Estimates from a network trained on simulations for known or invented materials.

According to ML-PBE0, triclinic Na₇Te₃Os₂O₃F₂₉ [P1, #1] (remark: without LO-TO splitting) has a top zone-centre optical mode of 1013 cm⁻¹. According to ML-r2SCAN, tetragonal TbTiVN₄ (terbium titanium vanadium nitride) [P4₁22, #91] (T/K = 300) has an isotopically pure lattice thermal conductivity of 3 W/(m·K). At the ML-HSE06 level, monoclinic NaBi(NO₃)Cl₃ [P2₁/c, #14] shows a predicted bandgap of 4.5 eV. At the ML-r2SCAN level, AlN(10-10) covered by TiSb shows an interfacial energy γ of 1.9 J m⁻². At the ML-r2SCAN level, a neutral vacancy on the Ag sublattice in tetragonal AgGaTe₂ (silver gallium telluride) [I-42d, #122] (Ag-rich) shows a defect formation energy of 0.3 eV. According to ML-HSE06 + SOC, the interface of Zn₀.₁₈₇₅Mg₀.₈₁₂₅Se with Al₀.₂₅Ga₀.₇₅As₀.₇₅Sb₀.₂₅, strained to GaAs (001) (remark: this method failed a lab check) has a conduction band step from Zn₀.₁₈₇₅Mg₀.₈₁₂₅Se to Al₀.₂₅Ga₀.₇₅As₀.₇₅Sb₀.₂₅ of 0.0 eV. At the ML-HSE06 level, tetragonal Cs₂Na₄Ca₂O₅ (cesium sodium calcium oxide) [P4₂/mnm, #136] shows a predicted bandgap of 3.5 eV. At the ML-r2SCAN+rVV10 with HSE06 band edges level, the SnO(001)/ZnSb₂O₆(101) heterojunction shows a valence band step from ZnSb₂O₆ to SnO of 2.8 eV. At the ML model of an optimally tuned hybrid with spin-orbit coupling level, trigonal SrCa₂As₂ (strontium calcium arsenide) [P-3m1, #164] shows a predicted bandgap of 2.5 eV. At the ML-HSE06 + SOC level, the interface of GaP₀.₄₃₇₅Sb₀.₅₆₂₅ with Al₀.₆₂₅Ga₀.₃₇₅As₀.₆₂₅Sb₀.₃₇₅, strained to InP (001) (remark: this method failed a lab check) shows a conduction band step from GaP₀.₄₃₇₅Sb₀.₅₆₂₅ to Al₀.₆₂₅Ga₀.₃₇₅As₀.₆₂₅Sb₀.₃₇₅ of 0.2 eV. At the ML-HSE06 + SOC level, the interface of In₀.₃₁₂₅Ga₀.₆₈₇₅As₀.₃₇₅P₀.₆₂₅ with In₀.₅Ga₀.₅P₀.₇₅Sb₀.₂₅, strained to GaAs (001) (remark: this method failed a lab check) shows a valence band step from In₀.₅Ga₀.₅P₀.₇₅Sb₀.₂₅ to In₀.₃₁₂₅Ga₀.₆₈₇₅As₀.₃₇₅P₀.₆₂₅ of -0.5 eV. At the ML-r2SCAN+D3 level, glassy As₂₃Sb₁₉Se₅₈ (remark: a learned potential made the glass) shows a predicted electronic gap not counting tail states of 1.6 eV. According to ML-HSE06, a Ga-on-Te antisite in monoclinic Sc₂GaAlTe₆ (scandium gallium aluminum telluride) [Cm, #8] (remark: further charges may be stable) has an ε(+/0) − E_v of 0.8 eV. At the ML-r2SCAN+rVV10 level, C4H3CuCl2N2 [P21/c] shows a m_h* of 8 mₑ. At the ML-r2SCAN+rVV10 level, the (021) surface plane of monoclinic NaTmZrSe₄ (sodium thulium zirconium selenide) [P2/c, #13] (remark: 4f levels left out) shows a valence band maximum below the vacuum level of 5.6 eV. According to ML-r2SCAN, melt-quenched amorphous Fe₇₀Ni₂₀Ge₁₀ (remark: a learned potential made the glass) has a mass density (ρ) of 7.9 g cm⁻³. According to ML-r2SCAN, monoclinic LiThGa₉Cl₅F₂₄ [P2/m, #10] has a m_h* of 6 mₑ. At the ML-r2SCAN level, cubic Tb-Zr-Ni compound TbZrNi₆ [Fm-3m, #225] shows a bulk resistivity at room temperature of 13 micro-ohm cm. According to ML-r2SCAN, monoclinic Sc₅O₇ (scandium oxide) [C2/m, #12] has a bulk resistivity at room temperature of 57 micro-ohm cm. At the ML-r2SCAN+rVV10 with HSE06 band edges level, the tetragonal ZrO₂(001)/Rb₂O(110) heterojunction shows a valence band step from Rb₂O to ZrO₂ of -2.8 eV. According to ML-r2SCAN+rVV10 with HSE06 band edges, single-layer WSSe (Se side down) contacted by Cu(100) (remark: this method failed a lab check) has an n-SBH of 0.9 eV. At the ML-r2SCAN level, orthorhombic Ti₄AlB₆ (titanium aluminum boride) [Cmmm, #65] shows a bulk resistivity at room temperature of 17 micro-ohm cm. At the ML-r2SCAN+rVV10 level, orthorhombic Ba₂Te₂Se₅ [Imma, #74] shows a Drude plasma frequency of 3.7 eV. At the ML-r2SCAN+U level, cubic GeOSe [P2₁3, #198] shows an E_form of -0.9 eV atom⁻¹.